Learned estimates of DFT results for possibly hypothetical materials (not first-principles results):

Q: What does ML-r²SCAN+rVV10 give for Cd(0001) in contact with Y2O3(110) (remark: this method failed a lab check)?
A: The work of separation is 0.8 J/m2.